# Properties predicted by machine learning for materials that may not exist (not calculations)

compound, space group, functional, static dielectric constant
Ru2TeS3, P21, ML-r2SCAN and r2SCAN+rVV10, 19.7
K3NaPbBr6, C2/c, ML-r2SCAN+U+rVV10 and HSE06, 7.6